# Predictions of a model fitted to DFT for possibly hypothetical materials

We ran ML-HSE06 with spin–orbit coupling on a Ga0.1875In0.8125As/InP0.6875As0.3125 heterostructure on a (001) InP substrate (remark: this method failed a lab check) and found that its electron barrier from the first layer into the second is 0.29 eV.

We ran ML-HSE06 with spin–orbit coupling on a CdS/In0.1875Al0.625Ga0.1875As0.4375Sb0.5625 heterostructure on a (001) ZnTe substrate (remark: this method failed a lab check) and found that its electron barrier from the first layer into the second is 0.90 eV.

When an In0.625Al0.25Ga0.125As/In0.4375Al0.3125Ga0.25As0.875Sb0.125 heterostructure on a (001) InAs substrate is calculated with ML-HSE06 with spin–orbit coupling (remark: this method failed a lab check), the electron barrier from the first layer into the second is 0.11 eV.

When an In0.0625Al0.4375Ga0.5P/Ga0.75In0.25P heterostructure on a (001) Al0.9375Ga0.0625As substrate is calculated with ML-HSE06 with spin–orbit coupling (remark: this method failed a lab check), the electron barrier from the first layer into the second is 0.27 eV.

We ran ML-HSE06 with spin–orbit coupling on a Zn0.0625Mg0.9375S0.75Se0.25/GaAs heterostructure on a (001) GaAs substrate (remark: this method failed a lab check) and found that its electron barrier from the first layer into the second is -0.44 eV.

We ran ML-HSE06 with spin–orbit coupling on In0.5625Ga0.4375As/AlAs0.4375Sb0.5625 on InP(110) (remark: this method failed a lab check) and found that its electron barrier from the first layer into the second is 0.83 eV.

We ran ML-HSE06 with spin–orbit coupling on an Al0.75In0.25As/Ga0.1875Al0.8125As heterostructure on a (001) GaP substrate (remark: this method failed a lab check) and found that its electron barrier from the first layer into the second is 0.09 eV.

When a Cd0.9375Zn0.0625Te/Zn0.75Cd0.25Se0.1875Te0.8125 heterostructure on a (110) Zn0.0625Cd0.9375Te substrate is calculated with ML-HSE06 with spin–orbit coupling (remark: this method failed a lab check), the electron barrier from the first layer into the second is -0.19 eV.